Estimated by a model fitted to DFT

Mg<sub>3</sub>Nb<sub>6</sub>O<sub>11</sub>(01-12) [P-3m1] on CdSe(110) [F-43m] was studied in ML-estimated r2SCAN+rVV10, where its work of separation equals 1.15 J/m².
Ti<sub>2</sub>InN(0001) [P6<sub>3</sub>/mmc] on LaGa<sub>2</sub>(0001) [P6/mmm] was studied in ML-estimated r2SCAN+rVV10, where its work of separation equals 3.68 J/m².
Within ML-estimated r2SCAN+rVV10, Fm-3m Au(111) on Pbca ZnAs(100) (remark: this method failed a lab check: work of separation) is found to have a work of separation of 1.24 J/m².
Within ML-estimated r2SCAN+rVV10, ZnGa<sub>2</sub>O<sub>4</sub>(110) [Fd-3m] on Ca<sub>3</sub>BiN(100) [Pm-3m] is found to have a work of separation of 1.91 J/m².
TiB<sub>2</sub>(10-12) [P6/mmm] on TlInSe<sub>2</sub>(100) [I4/mcm] was studied in ML-estimated r2SCAN+rVV10 (remark: this method failed a lab check: work of separation), where its work of separation equals 1.86 J/m².
Within ML-estimated r2SCAN+rVV10, Al(100) [Fm-3m] on ZrO<sub>2</sub>(110) [Fm-3m] (remark: this method failed a lab check: work of separation) is found to have a work of separation of 1.35 J/m².
Within ML-estimated r2SCAN+rVV10, YSi<sub>2</sub>(101) [I4<sub>1</sub>/amd] on NiB(110) [Cmcm] is found to have a work of separation of 2.81 J/m².
LaAlO<sub>3</sub>(10−10) with a Ba(110) overlayer was studied in ML-estimated r2SCAN+rVV10 (remark: this method failed a lab check: a work of adhesion's change between two substrates), where its work of separation equals 0.93 J/m².